Estimates for ideal, clean interfaces

ML-predicted r2SCAN+rVV10 run on Pm-3m TiRu(110) on Pnma PtSi(100) finished: work of separation = 4.09 J/m²
ML-predicted r2SCAN+rVV10 run on YbIn (110) on NaNO₃ (101̄1) (remark: this method failed a lab check: work of separation) finished: work of separation = 1.19 J/m²
ML-predicted r2SCAN+rVV10 run on Al₅C₃N (0001) on rhombohedral MoS₂ (0001) finished: work of separation = 0.78 J/m²
ML-predicted r2SCAN+rVV10 run on BaSe₃ (100) on SnSb₂Te₄ (0001) finished: work of separation = 0.33 J/m²